{"compound": "tetragonal FeNiRh4Sn2", "space_group": "P4/mmm, #123", "method": "ML-r²SCAN", "imaginary part of the interband dielectric function at 0.75 eV": 24.8}